Neural-network predictions for real and hypothetical materials (not simulated directly):

* margarite (CaAl4Si2O10(OH)2): ML-r2SCAN+SOC valence spin splitting coefficient α 0.0335 eV Å
* monoclinic CeSc3Cr3MoF21 [P21], at 300 K: ML-r²SCAN lattice thermal conductivity (c) 1.49 W/(m K)
* monoclinic BaCdRh4Se8 [P21], substitutional As impurity at the Se site (AsSe): ML-r2SCAN with HSE06 band edges (remark: further charges may be stable) transition level below conduction band (0/-1) 0.85 eV
* tetragonal La5CuAg4 [P4/mmm]: ML-r²SCAN universal anisotropy index 0.168
* hexagonal Li2Ga [P-62c]: ML-r²SCAN interband ε2 (0.5 eV) 24.0
* Lu2O2S [P-3m1], at 300 K: ML-r²SCAN median speed (heat carriers) 2.53 km/s
* monoclinic Sc3Au2Zn4 [C2/m]: ML-r²SCAN elastic constant (C11) 168 GPa
* tetragonal V4NiZn3 [P-4m2]: ML-r²SCAN volume 13.0 Å³ per atom